Estimates, from a fitted model

Table. ML-estimated refractive index.
GaAlSe3 [Cc]: 2.53
Rb₂LiAl₃F₁₂: 1.39
rhombohedral NaTl₃FeF₆ [R3̄c]: 1.79
KCdHS₂O₈: 1.58
BaRbF3: 1.42
K2Ca2Se3O12: 1.58
LiBrO3: 1.71
Cs2Co3H10S3O18: 1.57